Estimates for ideal, clean interfaces

Compound; Method; Work of separation [J/m2]
BaZrO3(100) [Pm-3m]/Ca4Sb2O(001) [I4/mmm]; estimated r2SCAN+rVV10; 0.89